Approximate values from a learned model for known or invented materials:

## tetragonal silver yttrium gallium sulfide (Ag2YGaS4) [I-4]
ML-r2SCAN+rVV10 and r2SCAN results
longitudinal piezoelectric g constant maximised over direction: 120 mV m/N

## monoclinic intermetallic Ta4Cr8InRu3 [Cm]
ML-DFT (r2SCAN) results
maximum atomic magnetic moment μ_max: 2.5 μ_B